Formula & Space group & Functional & Remark & Predicted band gap [eV] \\
\hline
Sr2MgInS5 & P-4m2 & ML-HSE06 & - & 0.00 \\
Sc3SeSb2 & Immm & ML-HSE06 & - & 0.00 \\
Sc4Zn3Ga3Pt4 & Amm2 & ML-HSE06 & - & 0.00 \\
YHO & P4/nmm & ML-HSE06 & - & 3.41 \\
FrTbBr3F & Pm-3m & ML-HSE06 & 4f levels left out & 5.31 \\
NaLu2F7 & R-3m & ML-HSE06 & - & 8.78 \\
Ag2Ni3F8 & C2/m & ML-HSE06 & - & 3.93 \\
Li6NpO6 & R-3m & ML-HSE06 & - & 4.16 \\
Cs2Hg2ZnTe4 & Ibam & ML-HSE06 & - & 1.91 \\
Al11O15N & P1 & ML-HSE06 & - & 5.98 \\
Na2BaCaI6 & Cmc21 & ML-HSE06 & - & 4.73 \\
BeAlAsSe & R3m & ML-G0W0 with spin-orbit coupling & - & 2.93 \\